Cu5Ga2S7 in Im-3m; ML-DFT-r2SCAN; estimated bandgap energy 0.00 eV